At the ML-r2SCAN+rVV10 with HSE06 band edges level, a cubic TmTl (100) contact on hexagonal MoS2 (0001) (remark: this method failed a lab check; 4f levels left out) shows a Schottky barrier to the conduction band of 0.58 eV.
At the ML-r2SCAN with HSE06 band edges level, N on O's site in Ba2TmNbO6 (Fm-3m) (remark: further charges may be stable; 4f levels left out) shows an acceptor level (-/0) above Ev of 1.71 eV.
According to ML-DFT (r2SCAN), Sr2ZrO4 (R3c, #161) has a mean κ_lat at room temperature with no phonon–isotope scattering (r2SCAN phonon BTE) of 2.47 W/mK.
According to ML-r2SCAN+rVV10, P63mc PbI2(0001) [4H polytype] on P21/c Ca3WO6(010), fit 2 (remark: this method failed a lab check) has an ideal work of separation (W_sep) of 0.31 J/m2.
According to ML-r2SCAN+rVV10, K2Rb4OsPb2Cl14 (Cc, #9) has a ΔEf of -1.72 eV/atom.
According to ML-r2SCAN+rVV10, NbN (110) covered by Ag (001) (remark: this method failed a lab check) has a separation work of 2.08 J/m2.
At the ML-DFT (r2SCAN) level, ScKO2 (R-3m, #166) shows a mean κ_lat at room temperature with no phonon–isotope scattering (r2SCAN phonon BTE) of 10.0 W/mK.
At the ML-HSEsol level, Ca5Ag12CdTe12 (P-1) shows a predicted band gap Eg of 1.31 eV.
According to ML-r2SCAN with HSE06 band edges, a Ga-on-Fe antisite (GaFe) in FeBeGaSe3 (Cm, #8) (remark: further charges may be stable) has a donor level (0/+) above Ev of 0.53 eV.
According to ML-DFT (r2SCAN), a CoRh/amorphous ZrO2 gate stack, interfacial oxygen 7 nm⁻² (remark: a learned potential made the glass; this method failed a lab check) has an effective metal work function of 5.57 eV.
According to ML-hybrid DFT (HSE06), Na2Zr3Pd3S20 (P-1, #2) has a high-frequency dielectric constant of 6.14.
According to ML-r2SCAN+rVV10, amorphous Si92Hf8 oxynitride with 16% N (remark: a learned potential made the glass) has an energy of formation ΔEf of -2.65 eV/atom.
According to ML-r2SCAN+rVV10 with HSE06 band edges, Na2O (111) covered by Pt (001) has a Schottky barrier to the conduction band of 2.57 eV.
At the ML-r2SCAN+rVV10 with HSE06 band edges level, an orthorhombic SnS (100)/cubic BeS (110) stack shows a VBM of the film relative to the substrate of 2.45 eV.
At the ML-DFT (r2SCAN) level, the (111) surface of NbWB (P4/mbm, #127) shows an E_surf of 3.39 J/m2.
According to ML-hybrid DFT (HSE06), FrCu3Ag6O3F9 (Cmm2, #35) has a predicted band gap Eg of 0.00 eV.
According to ML-r2SCAN+rVV10, amorphous Te0.4Sn0.32S0.28 (remark: a learned potential made the glass) has a modulus of elasticity in tension of 23.3 GPa.
According to ML-r2SCAN+rVV10, a neutral O vacancy (VO) in Ba3Ga2O6 (I4/mmm, #139) (under oxygen-rich conditions) has a defect formation energy of 4.19 eV.
At the ML-DFT (r2SCAN) level, Ni4CuAl (P-1, #2) shows a plasma frequency ωp of 4.24 eV.
At the ML-r2SCAN+rVV10 with HSE06 band edges level, I-42d CuAlTe2(110) on R-3m BaGeF6(11-20) shows a VBM of the film relative to the substrate of 6.13 eV.
According to ML-r2SCAN+rVV10, K2Ni3S4 (Fddd) (at 300 K) has a monoisotopic lattice thermal conductivity of 2.66 W/mK.
According to ML-r2SCAN+rVV10, Rh2PdNiIn2Sb2 (Pm, #6) has a shear modulus of 45.0 GPa.
At the ML-DFT (r2SCAN) level, Si/Cd site exchange in CdSiS3 (R3c, #161) (charge: 0) shows a formation energy of a close antisite pair of 2.25 eV.
At the ML-r2SCAN+D3 level, amorphous Te0.78Ga0.09Sb0.07Ge0.06 (remark: a learned potential made the glass) shows a predicted energy gap excluding band tails of 0.90 eV.
According to ML-r2SCAN+rVV10 with HSE06 band edges, a hexagonal BeO (11-20)/orthorhombic Ca2SnO4 (010) stack has a VBM of the film relative to the substrate of -0.55 eV.
At the ML-r2SCAN+rVV10 level, bilayer SnPTe3 (remark: this method failed a lab check) shows a work of adhesion (Wad) of 0.304 J/m2.
At the ML-r2SCAN+rVV10 with HSE06 band edges level, Pnma PtSi(011) on Pnma Sn2S3(001) (remark: this method failed a lab check) shows a Schottky barrier to the conduction band of 0.46 eV.
At the ML-DFT (r2SCAN) level, LiRh5S8 (F-43m, #216) shows a predicted band gap Eg of 0.00 eV.
At the ML model of a learned potential level, amorphous Te0.56Sb0.25Si0.13Ge0.06 shows a ρ of 5.24 g/cc.
According to ML-hybrid DFT (HSE06), the (010) surface of KHF2 (Pnnm) (from the bulk band edges) has a VBM depth below vacuum of 9.31 eV.
At the ML-r2SCAN+U level, La3Mo4O12 (P1) shows an average electron effective mass of 7.7 m0.
According to ML-r2SCAN with HSE06 band edges, ScAs on Ge(111) (remark: this method failed a lab check) has a Schottky barrier to the conduction band of 0.33 eV.